Learned estimates of DFT results for possibly hypothetical materials (not calculations)

Compound, Space group, Case, Method, Result
orthorhombic Ga3 Mg2 Zr3, Cmcm, -, ML-DFT (r2SCAN), lowest plasmon 15.1 eV
trigonal Ba6 P2 S3, P-3m1, -, ML-r2SCAN+rVV10, elastic constant (C13) 24 GPa
monoclinic O5 Pd1 Se2, C2/c, (0 1 0) surface plane, ML-r2SCAN+rVV10, predicted gap at face 1.09 eV
rhombohedral I3 Sb1, R-3, temp. 300 K, ML-r2SCAN+rVV10, median speed (heat carriers) 1.105 km/s